As2 Be3 [I4̄2d, no. 122] by ML-r2SCAN with spin–orbit coupling => VB spin splitting 0.00 meV
RbAl2Bi2H2Cl11 [Imm2] by ML-r2SCAN with spin–orbit coupling => VB spin splitting 7.78 meV
Co1 I1 O6 Sr1 [P312, no. 149] by ML-r2SCAN with spin–orbit coupling => VB spin splitting 63.04 meV
H16C10SeS2Cl8 [P1] by ML-r2SCAN with spin–orbit coupling => VB spin splitting 8.60 meV
AgInTeS3 [Cmcm] by ML-r2SCAN with spin–orbit coupling => VB spin splitting 0.00 meV
Cl6 K1 Ta1 [C2/c, no. 15] by ML-r2SCAN with spin–orbit coupling => VB spin splitting 0.00 meV
Na4 P2 S6 [P2₁/c, no. 14] by ML-r2SCAN with spin–orbit coupling => VB spin splitting 0.00 meV
Bi1 Mg2 O6 P1 [Cmcm, no. 63] by ML-r2SCAN with spin–orbit coupling => VB spin splitting 0.01 meV
Nb2 Se5 [P2₁2₁2₁, no. 19] by ML-r2SCAN with spin–orbit coupling => VB spin splitting 10.79 meV
Gd6 I10 Os1 [P1̄, no. 2] by ML-r2SCAN with spin–orbit coupling => VB spin splitting 0.00 meV
As1 Ca4 Li2 O2 Sb1 [Cc, no. 9] by ML-r2SCAN with spin–orbit coupling => VB spin splitting 0.06 meV
Ge3 Mg2 O8 [P6₃mc, no. 186] by ML-r2SCAN with spin–orbit coupling => VB spin splitting 0.02 meV
Al3 Lu1 O7 Sr1 [Cmm2, no. 35] by ML-r2SCAN with spin–orbit coupling => VB spin splitting 0.24 meV
Cl11 Mg3 Rb2 Tl3 [P1̄, no. 2] by ML-r2SCAN with spin–orbit coupling => VB spin splitting 0.00 meV
C₁₄H₁₀ClGeO₂ [Cc, no. 9] by ML-r2SCAN with spin–orbit coupling => VB spin splitting 0.02 meV
Ca3Si2P4 [C2/c] by ML-r2SCAN with spin–orbit coupling => VB spin splitting 0.00 meV
Bi1 Nb1 O6 Ra2 [C2/m, no. 12] by ML-r2SCAN with spin–orbit coupling => VB spin splitting 0.00 meV
C₃H₇CdCl₂PO₂ [Pna2₁, no. 33] by ML-r2SCAN with spin–orbit coupling => VB spin splitting 0.08 meV
C₁₂H₁₂O₃S [P1̄, no. 2] by ML-r2SCAN with spin–orbit coupling => VB spin splitting 0.00 meV
BaMg3SnN4 [I41/a] by ML-r2SCAN with spin–orbit coupling => VB spin splitting 0.00 meV
BaNdCuTe3 [P4mm] by ML-r2SCAN with spin–orbit coupling => VB spin splitting 0.19 meV
C₁₄H₁₄O₂S [P1̄, no. 2] by ML-r2SCAN with spin–orbit coupling => VB spin splitting 0.00 meV
Ca3MgSe4 [Pmmm] by ML-r2SCAN with spin–orbit coupling => VB spin splitting 0.00 meV
Pr7InNb8O32 [C2] by ML-r2SCAN with spin–orbit coupling => VB spin splitting 0.56 meV
Cs2 O6 Sb2 Sn1 [P3̄m1, no. 164] by ML-r2SCAN with spin–orbit coupling => VB spin splitting 0.00 meV
ScTaO4 [C2/c] by ML-r2SCAN with spin–orbit coupling => VB spin splitting 0.00 meV
K2 O10 U2 W1 [P2₁/c, no. 14] by ML-r2SCAN with spin–orbit coupling => VB spin splitting 0.00 meV
C₁₂H₂₂Sr₆O₁₀ [P1̄, no. 2] by ML-r2SCAN with spin–orbit coupling => VB spin splitting 0.00 meV
Bi2 F8 Zn1 [C2/m, no. 12] by ML-r2SCAN with spin–orbit coupling => VB spin splitting 0.00 meV
Rb5Cs3Ti2S8 [C2/c] by ML-r2SCAN with spin–orbit coupling => VB spin splitting 0.00 meV
C₂₀H₁₈F₂O₆ [P1̄, no. 2] by ML-r2SCAN with spin–orbit coupling => VB spin splitting 0.00 meV
As2Se5 [C2/m] by ML-r2SCAN with spin–orbit coupling => VB spin splitting 0.00 meV